{"formula": "ErAu on Ge(110)", "xc": "ML-r2SCAN with HSE06 band edges", "remark": "this method failed a lab check; 4f levels left out", "electron Schottky barrier [eV]": 0.49}
{"formula": "non-crystalline SiO2–Ga2O3–Al2O3 (81.7 mol% SiO2, 13 mol% Ga2O3, 5.3 mol% Al2O3)", "xc": "ML-r2SCAN+rVV10", "remark": "a learned potential made the glass", "formation energy per atom (E_form) [eV atom⁻¹]": -2.75}
{"formula": "Nb2CS2/zirconium trisulfide monolayer junction", "xc": "ML-r2SCAN+rVV10 with HSE06 band edges", "remark": "this method failed a lab check", "electron Schottky barrier [eV]": 1.04}
{"formula": "In2PtTe8Se8", "sg": "#117", "case": "temperature: 300", "xc": "ML-r2SCAN+rVV10", "isotropic average of the lattice thermal conductivity tensor at room temperature without isotopic disorder (phonon Boltzmann equation, r2SCAN meta-GGA) [W m⁻¹ K⁻¹]": 0.56}